| formula | space group | system | method | result |
|---|---|---|---|---|
| Ba3CoMo2O9 | P63/mmc | (0001) surface | an ML model of the study of adsorption in HSE06+D4 (starting from r²SCAN's structures) | adsorption energy of CO by HSE06+D4 -0.74 eV |
| Ba5Sr4Ca4 | Cm | (021) surface | ML-RPBE | adsorption energy of N by RPBE -1.16 eV |
| Ti3Zn2Fe2Rh3W | P3m1 | (0001) surface | ML-RPBE | adsorption energy of S by RPBE -1.83 eV |
| ZnGeSbP | #9 | (010) face | ML-RPBE | adsorption energy of CO by RPBE -0.27 eV |
| copper cobalt oxide CuCo$_{9}$O$_{10}$ | #2 | (120) face | ML-r2SCAN | adsorption energy of H2O by r2SCAN -0.69 eV |
| Fe-Al compound FeAl$_{4}$ | #8 | (11$\bar{1}$) face | ML-r2SCAN | adsorption energy of O by r2SCAN -2.15 eV |
| molybdenum aluminum germanide MoAlGe | #5 | (20$\bar{1}$) face | an ML model of the study of adsorption in HSE06 (starting from r²SCAN's structures) | adsorption energy of N by HSE06 -0.92 eV |
| Pt-Ga-Sn compound Pt$_{6}$GaSn | #123 | (112) face | ML-RPBE | adsorption energy of OH by RPBE 0.52 eV |